Ba(110) on NaTaO3(001) (orthorhombic perovskite structure) / ML-r²SCAN+rVV10 (remark: this method failed a lab check) / work of separation (WoS): 1.4 J/m2